## hexagonal ScCu2 (P63/mmc)
ML-r2SCAN results
interband imaginary permittivity ε″ at 3 eV: 10

## orthorhombic Mg6Ag2TeAu3 (Pmm2)
ML-r2SCAN results
mean imaginary dielectric constant ε₂ due to interband transitions at wavelengths of 800 to 2500 nm: 51

## tetragonal HfZrMoPt (P4mm)
ML-r2SCAN results
calculated density: 13 g/cm³

## KCd4As3 (R-3m)
ML-r2SCAN+rVV10 results
position of the reflectivity dip: 535 nm